Surrogate-model predictions

When B at a Hf site next to W on the Hf site in HfO2 (Pca21) is calculated with surrogate HSE06 (remark: shallow levels aren't counted), the -5/-6 ionization level above the VBM is 5.76 eV.

When the Sr_Hf substitutional defect paired with the Hf_i defect at nearest-neighbour distance in HfZrO4 (Pc) (an ordered alloy) is calculated with ML-estimated HSE06 (remark: shallow levels aren't counted), the (-3/-4) level measured from the valence band maximum is 5.45 eV.